{"formula": "Au(001) in contact with GeO2(101) (rutile structure)", "xc": "ML-r2SCAN+rVV10", "remark": "this method failed a lab check", "ideal work of separation [J m-2]": 0.9}
{"formula": "NdYGaAlO6", "sg": "P-1, No. 2", "case": "(001) surface, from the bulk band edges", "xc": "ML-HSE06", "remark": "4f levels left out", "E_vac − E_VBM [eV]": 7.0}
{"formula": "Ce(001) in contact with YAlO3(100) (orthorhombic perovskite type)", "xc": "ML-r2SCAN+rVV10 with HSE06 band edges", "n-type Schottky barrier height [eV]": 2.3}
{"formula": "MoPt2Rh", "sg": "Pmmn, No. 59", "case": "(001) surface", "xc": "an ML model of the study of adsorption in HSE06 (starting from r2SCAN's structures)", "HSE06-calculated sulfur adsorption energy ΔE_S [eV]": -1.9}
{"formula": "amorphous Al86Zr14 oxynitride with 70% N", "xc": "ML-r2SCAN+rVV10", "remark": "a learned potential made the glass", "ρ [g/cm3]": 3.5}
{"formula": "DyCuOS", "sg": "P4/nmm, No. 129", "xc": "ML-HSE06", "ion-clamped dielectric constant": 5.9}
{"formula": "Lu3AlO6", "sg": "Cmc2_1, No. 36", "case": "chlorine-on-oxygen substitution", "xc": "ML-HSE06", "remark": "further charges may be stable", "(0/+) defect level above the top of the valence band [eV]": 5.2}
{"formula": "Zn2Pd3O8", "sg": "C2/c, No. 15", "xc": "ML-r2SCAN", "ion-clamped dielectric constant": 7.9}
{"formula": "Pa2Al2OsO6", "sg": "R-3m, No. 166", "case": "(01-12) surface", "xc": "ML-r2SCAN", "WF [eV]": 3.4}
{"formula": "LiIn2GaAs2Se2", "sg": "Pnma, No. 62", "xc": "ML-r2SCAN+rVV10", "E_form [eV/atom]": -0.7}
{"formula": "Al0.875In0.125N/Ga0.5Al0.5N heterojunction on a (10−10) In0.1875Ga0.8125N substrate", "xc": "ML-HSE06+SOC", "remark": "this method failed a lab check", "valence-band edge of In0.125Al0.875N above that of Al0.5Ga0.5N [eV]": -0.2}
{"formula": "glassy Si0.8Ti0.16Sr0.04ON0.64", "xc": "ML-r2SCAN", "remark": "a learned potential made the glass", "energy of formation [eV/atom]": -2.2}
{"formula": "SnGe2O6", "sg": "P4_2/mnm, No. 136", "xc": "ML-HSE06", "predicted band gap Eg [eV]": 3.2}
{"formula": "Mg3Sc(BO3)3", "sg": "R-3", "xc": "ML-r2SCAN", "static relative permittivity": 9}
{"formula": "C14H20CoCaN4O12", "sg": "P-1, No. 2", "case": "(10-2) surface, from the bulk band edges", "xc": "ML-r2SCAN+rVV10", "E_vac − E_VBM [eV]": 5.3}
{"formula": "BaY2ErAgTe3S3", "sg": "P2_1, No. 4", "xc": "ML-r2SCANh", "ion-clamped dielectric constant": 6.7}
{"formula": "Sm3HfPt2N2", "sg": "P6_3/mmc, No. 194", "xc": "ML-PBEsol", "B0 [GPa]": 139}
{"formula": "VCoSi/InGaAs2(001)", "xc": "ML-r2SCAN with HSE06 band edges", "remark": "this method failed a lab check", "n-type Schottky barrier height [eV]": 0.0}
{"formula": "glassy S89As8Si3", "xc": "ML-HSE06", "remark": "a learned potential made the glass", "predicted bandgap energy with band tails omitted [eV]": 3.2}
{"formula": "cubic Au(111)/rhombohedral InF3(10-14)", "xc": "ML-r2SCAN+rVV10 with HSE06 band edges", "remark": "this method failed a lab check", "n-type Schottky barrier height [eV]": 2.0}
{"formula": "Pd16B3", "sg": "P-31c, No. 163", "xc": "ML-r2SCAN", "predicted band gap Eg [eV]": 0.0}
{"formula": "Ga0.0625In0.9375As/InP0.5As0.5 heterojunction on a (001) GaSb substrate", "xc": "ML-HSE06+SOC", "remark": "this method failed a lab check", "valence-band edge of In0.9375Ga0.0625As above that of InAs0.5P0.5 [eV]": 0.1}
{"formula": "Ba4CaTiNb14Al2", "sg": "Fm-3m", "xc": "ML-r2SCAN", "plasma frequency ωp [eV]": 2.7}
{"formula": "BaFeRhS6", "sg": "P312, No. 149", "xc": "ML-r2SCAN+U", "CBM effective mass [m_e]": 5}
{"formula": "La16Tl9Sb2Pt16", "sg": "I4/mmm, No. 139", "xc": "ML-r2SCAN", "B0 [GPa]": 76}
{"formula": "Zn3CuO4", "sg": "Pmc21", "xc": "ML-r2SCAN+U", "shear modulus μ [GPa]": 39}
{"formula": "cubic La2O3(110) on top of cubic KCl(110)", "xc": "ML-r2SCAN+rVV10 with HSE06 band edges", "valence-band edge of La2O3 above that of KCl [eV]": 1.5}
{"formula": "Sn3Zn3Al2", "sg": "Pmmm, No. 47", "case": "(112) surface", "xc": "ML-r2SCAN", "H2O adsorption energy using the regularized-restored SCAN (r²SCAN) functional [eV]": -0.5}
{"formula": "1L-SnSe/As(0001) interface", "xc": "ML-r2SCAN+rVV10 with HSE06 band edges", "remark": "this method failed a lab check", "n-type Schottky barrier height [eV]": 1.0}
{"formula": "TeW4C6Se", "sg": "P-6m2", "xc": "ML-r2SCAN+rVV10", "average linear thermal expansivity at T = 300 K [ppm/K]": 6}
{"formula": "HgAl2Se2", "sg": "P-6m2", "xc": "ML-r2SCAN+rVV10", "B0 [GPa]": 26}
{"formula": "Y2(SiN2)3", "sg": "R-3c", "case": "(10-11) surface, from the bulk band edges", "xc": "ML-HSE06", "E_vac − E_VBM [eV]": 5.4}